Within ML-r²SCAN, tetragonal Sc₇Zn₄Fe₂Co₅Ge₄ (P4/mmm) is found to have a bulk modulus divided by modulus of rigidity of 1.76.
monoclinic Pb₄Ge₃TiO₁₂ (Pm) was studied in ML-r²SCAN, where its bulk modulus divided by modulus of rigidity equals 1.97.
Within ML-r²SCAN, tetragonal Os₄Mg (I4/m) is found to have a bulk modulus divided by modulus of rigidity of 1.90.
Within ML-r²SCAN, monoclinic TeS₃N₂O₁₂F₄ (P2₁/c) is found to have a bulk modulus divided by modulus of rigidity of 1.66.
Within ML-r²SCAN, orthorhombic Ca₅Si₂As₆ (Pbam) is found to have a bulk modulus divided by modulus of rigidity of 1.70.
Within ML-r²SCAN, SrPdCuGe2 (C2/m) is found to have a bulk modulus divided by modulus of rigidity of 2.15.
Within ML-r²SCAN, CdAl2O(BO3)2 (R32) is found to have a bulk modulus divided by modulus of rigidity of 3.33.
orthorhombic ordered Sc₀.₅Al₀.₅N (Ima2) was studied in ML-r²SCAN, where its bulk modulus divided by modulus of rigidity equals 2.64.
monoclinic SrYMg₂In₂Ni₂ (P2/m) was studied in ML-r²SCAN, where its bulk modulus divided by modulus of rigidity equals 1.94.
Within ML-r²SCAN, trigonal Ag₄Te₃AuSe₂ (P-3m1) is found to have a bulk modulus divided by modulus of rigidity of 5.65.
SrCa2Ag6 (P6/mmm) was studied in ML-r²SCAN, where its bulk modulus divided by modulus of rigidity equals 2.73.
cubic Ta₂Cu₃IrPt₂ (Fm-3m) was studied in ML-r²SCAN, where its bulk modulus divided by modulus of rigidity equals 3.42.